{"compound": "orthorhombic tin sesquisulfide (001) on top of monoclinic hexaindium heptasulfide (001)", "method": "ML-r²SCAN+rVV10 with HSE06 band edges", "valence offset (film less substrate) [eV]": -0.32}
{"compound": "La₂AuAs", "space_group": "Pnma", "method": "ML-r²SCAN+rVV10", "formation energy [eV/atom]": -1.24}
{"compound": "zirconia(100) (polar orthorhombic hafnia type)–tungsten(110) interface", "method": "ML-r²SCAN+rVV10", "remark": "this method failed a lab check", "work of separation [J/m²]": 2.25}
{"compound": "PdSi₂P₃", "space_group": "Imm2", "method": "ML-r²SCAN", "plasma frequency [eV]": 2.83}
{"compound": "K2Cu3C4I8Te2", "space_group": "P-3m1", "method": "ML-r²SCAN", "bulk modulus [GPa]": 15.6}
{"compound": "LiCuSiS₃", "space_group": "P4₂/mnm", "system": "(210) surface plane", "method": "ML-r²SCAN+rVV10", "surface energy [J/m2]": 0.46}
{"compound": "Sc₃GaO₄", "space_group": "P2₁/m", "system": "(110) surface plane", "method": "ML-r²SCAN", "work function [eV]": 3.09}
{"compound": "amorphous SiMgOxNy (Si:Mg = 89:11, O:N = 85:15)", "method": "ML-HSE", "remark": "a learned potential made the glass", "predicted gap with tail states [eV]": 4.94}
{"compound": "CaGdGa2", "space_group": "Amm2", "system": "(001) surface", "method": "ML-RPBE", "adsorption energy of N by RPBE [eV]": -0.96}
{"compound": "tetragonal Cs₂HgO₂(110) on top of cubic silicon(100)", "method": "ML-r²SCAN+rVV10 with HSE06 band edges", "valence offset (film less substrate) [eV]": -1.82}
{"compound": "orthorhombic CaNb₂O₄(100) grown on cubic beryllium sulfide (111)A", "method": "ML-r²SCAN+rVV10", "remark": "this method failed a lab check", "work of separation [J/m²]": 0.96}
{"compound": "MgZn₄Mn₂", "space_group": "R3̄m", "system": "(112̄0) surface plane", "method": "ML-r²SCAN", "work function [eV]": 4.28}
{"compound": "P21/m ZrTe3(001) on P213 RuSi(100), fit 2", "method": "ML-r²SCAN+rVV10", "remark": "this method failed a lab check", "work of separation [J/m²]": 1.25}
{"compound": "3C-SiC(110) contacted by tungsten", "method": "ML-r²SCAN with HSE06 band edges", "remark": "this method failed a lab check", "electron barrier [eV]": 0.48}
{"compound": "P-6m2 ZrTe(10-10) on Fm-3m MgS(100)", "method": "ML-r²SCAN+rVV10 with HSE06 band edges", "remark": "this method failed a lab check", "electron barrier [eV]": 2.64}
{"compound": "C16H8F2N2O2", "space_group": "P21/c", "method": "ML-r²SCAN+rVV10", "hole mass [m_e]": 5.6}
{"compound": "Ba₆Ca₃AlB₂P₉", "space_group": "P1̄", "method": "ML-r²SCAN+rVV10", "mean electron effective mass [m_e]": 0.90}
{"compound": "Gd₅Pt₂Sb", "space_group": "I4/mcm", "system": "(001) surface plane", "method": "ML-r²SCAN+rVV10", "work function [eV]": 3.81}
{"compound": "SrPr₈Sc₇O₂₄", "space_group": "P1̄", "system": "(101̄) surface plane", "method": "ML-r²SCAN", "surface energy [J/m2]": 1.18}
{"compound": "amorphous Zn₀.₆₅Sn₀.₂₃Al₀.₁₂O₁.₂₉", "method": "ML-r²SCAN+rVV10", "remark": "a learned potential made the glass", "density [g/cm³]": 5.64}
{"compound": "CaMg₂N₂", "space_group": "P3̄m1", "system": "(Mg_Ca + Ca_Mg) defect complex, charge: 0", "method": "ML-r²SCAN", "energy to exchange two nearby atoms [eV]": 2.20}
{"compound": "B-ended aluminium diboride-structured scandium diboride (0001)–cobalt(0001) interface", "method": "ML-r²SCAN+rVV10", "remark": "this method failed a lab check", "work of separation [J/m²]": 5.34}
{"compound": "junction between potassium niobate and La₀.₅Bi₀.₅InO₃ grown on PbSnO₃(001)", "method": "an ML model of a dielectric-dependent hybrid with spin–orbit coupling", "remark": "this method failed a lab check", "hole barrier from the first layer into the second [eV]": -0.41}
{"compound": "La6C3Se2", "space_group": "C2/m", "method": "ML-r²SCAN", "bulk modulus [GPa]": 61}